Estimates, from a fitted model

For each compound: ML-estimated work function [electron volts]; ML-estimated room-temperature thermal conductivity [W/m·K]; ML-estimated highest zone-center phonon frequency [cm^-1]; ML-estimated bulk modulus [GPa]; ML-estimated formation energy [eV/atom]
Lu2Ir5 | 4.10, 11, 230, 221, -0.63
Rh0.97Co0.03 | 5.24, 130, 240, 270, 0.02
Dy0.96Y0.04 | 3.23, 8, 130, 41.2, -0.06
Y2Se3 | 4.27, 2.6, 220, 55, -2.1
Ga3SbSe3 | 4.85, 2.0, 270, 43.3, -0.63
In0.2Ag0.8 | 4.36, 130, 150, 91, -0.04
V3P | 4.04, 9, 450, 204, -0.70
Fe3Cl | 4.22, 10, 330, 76, -0.30
Rb2I6Se | 5.13, 0.46, 190, 13.6, -0.72
Ta3Cr6Pt | 4.36, 9, 360, 248, -0.18
NbGeS2 [P63/mmc] | 4.79, 15, 420, 82, -1.0
Re0.9Mn0.1 | 5.02, 30, 180, 354, -0.05